Estimated by a model fitted to DFT

Cmcm NiB(110) on P-3m1 CaMg2Sb2(0001) was studied in estimated r2SCAN+rVV10 (remark: this method failed a lab check: work of separation), where its work per unit area to separate the interface into two free surfaces equals 2.1 J m⁻².
Within estimated r2SCAN+rVV10, the palladium(111)/N-terminated Ti3AlN(111) interface (remark: this method has passed no lab check, and failed one on pairs that react) is found to have a reversible work per unit area to separate the interface into two free surfaces of 3.72 J m⁻².
Within estimated r2SCAN+rVV10, NaCl-type thorium monophosphide (100)/rhombohedral molybdenum diboride (01-12) is found to have a work per unit area to separate the interface into two free surfaces of 2.36 J m⁻².
Within estimated r2SCAN+rVV10, cubic Sr3SnO(100)/cubic barium fluoride (111) (remark: this method failed a lab check: work of separation) is found to have a work per unit area to separate the interface into two free surfaces of 0.7 J m⁻².